Machine-learning estimates, not calculations

wurtzite GaN, Ge_Ga-Ta_Ga complex by ML-HSE06 → binding energy at E_F = the valence band's top -0.88 eV
silicon, vacancy left by a missing Si atom paired with an interstitial K atom at nearest-neighbour distance by ML-predicted HSE06 → pair binding energy at total charge -1 1.52 eV
ferroelectric orthorhombic HfO2, Be_i interstitial beside a W atom occupying a Hf site by estimated HSE06 → binding energy (positive if they attract) (W_Hf(0) + Be_i(+2) → W_Hf–Be_i(+2)) 0.41 eV
cubic diamond (C), Be_C substitutional defect immediately neighbouring an interstitial Mn atom by surrogate HSE06 → energy lowering upon pairing, Be_C(0) + Mn_i(+2) → Be_C–Mn_i(+2) 4.56 eV
sapphire (Al2O3), interstitial Fe directly beside one Cl atom in place of a host O atom by ML-HSE06 → charge-conserving binding energy for Cl_O(+1) + Fe_i(+3) → Cl_O–Fe_i(+4) -1.06 eV
3C-SiC, Pd at a site normally held by C paired with the C_Si substitutional defect at nearest-neighbour distance by surrogate HSE06 → reaction energy gain for C_Si(0) + Pd_C(-1) → C_Si–Pd_C(-1) 2.22 eV
α-quartz SiO2 (P3221), Be on Si's site next to Te on O's site by estimated HSE06 → binding energy for all-neutral constituents 5.09 eV
InGaZnO4 (P2/m), complex of La on the Zn sublattice and a vacant O site at nearest-neighbour separation, an ordered alloy by ML-HSE06 → charge-conserving binding energy for La_Zn(+1) + v_O(0) → La_Zn–v_O(+1) 0.26 eV
bulk 2H-MoS2, complex of Ge on the Mo site and interstitial Na by ML-HSE06 (remark: shallow levels aren't counted) → energy of the 0/-1 transition below the conduction band bottom 1.14 eV
monoclinic ZrO2 (P21/c), Re at a Zr site beside I on the O site by ML-predicted HSE06 (remark: shallow levels aren't counted) → transition level for -2/-3 relative to the VBM 5.01 eV
bixbyite In2O3, Sc occupying one In site paired with the W-on-In substitution at nearest-neighbour distance by ML-HSE06 → binding energy in the neutral charge state 0.16 eV
hafnon, HfSiO4, Mg_Si-Y_Hf complex by ML-HSE06 → fixed-charge binding energy (q = -3) -0.79 eV